Estimates, from a fitted model

# ML-estimated C_33 [GPa]; ML-estimated thermal conductivity [W m⁻¹ K⁻¹]
Er2Pt17: 319 36
SrCd4F10: 142 1.5
Ni2YB2N: 294 24
InFeLa: 95 2.9
vanadium digermanide (VGe2): 332 10
In2Nb2CO9: 237 2.1
HgH3I3Br: 18.9 0.61
AlK6N3: 58 1.7
MgZrO3: 279 7.3
Mo2Mn: 331 17
RuAl5Ce: 187 13
HHg: 33.9 10
MnBa2O4: 166 1.7
B3Mo5: 486 41
Al4Co9Sn3Pt2: 302 21
Re2CeSi2: 260 5.5
ScAsS4: 51 2.7
TbCd2B2C: 204 14
AgGaSm4Te2O6: 136 1.5
Mg0.99Mn0.01O2H2: 48.8 16